Estimates from a network trained on simulations for known or invented materials (not simulated directly).

compound & space group & case & method & remark & result \\
\hline
NiSi$_{2}$ (111)/BiOCl monolayer contact & - & - & ML-r²SCAN+rVV10 with HSE06 band edges & this method failed a lab check & electron barrier -0.09 eV \\
Nb$_{2}$FeCo$_{5}$Sn$_{2}$ & I4/mmm & - & ML-r²SCAN & - & shear modulus 85 GPa \\
trigonal HfS$_{2}$ (0001)/fcc Cu (111) & - & - & ML-r²SCAN+rVV10 & this method failed a lab check & work of separation 1.08 J/m² \\
I4/mmm Pt2Si(112) on Pm-3m LaAlO3(110) & - & - & ML-r²SCAN+rVV10 with HSE06 band edges & this method failed a lab check & electron barrier 1.39 eV \\
U$_{3}$NbAl$_{2}$Ga$_{6}$Fe$_{12}$ & R3m & - & ML-r²SCAN & - & shear modulus 59 GPa \\
TaTiPd$_{2}$Se$_{8}$ & C222$_{1}$ & - & ML-r²SCAN+rVV10 & - & predicted band gap 0.00 eV \\
Al8Cd3Ga4As12S3 & P-1 & (011) surface & ML-r²SCAN+rVV10 & - & ionization energy 5.53 eV \\
Sc$_{5}$Fe$_{2}$Au & I4/mcm & (1 0 0) surface plane & ML-r²SCAN & - & surface energy 1.32 J/m² \\
Mo$_{2}$FeCoPt$_{4}$ & P4/mmm & - & ML-r²SCAN & - & bulk modulus 252 GPa \\
Au$_{3}$Ga on amorphous ZrO$_{2}$ & - & - & ML-r²SCAN & a learned potential made the glass & unrelaxed work of separation 0.97 J/m² \\
Sr$_{16}$Sn$_{7}$TeO$_{32}$ & P2/m & (1 1 0) surface plane & ML-r²SCAN & - & surface energy 0.95 J/m² \\
Rh$_{2}$Ge$_{3}$Se$_{3}$ & R-3 & $\mathrm{N_{Se}}$ & ML-HSE06 & further charges may be stable & transition level above valence band (+1/0) 0.01 eV \\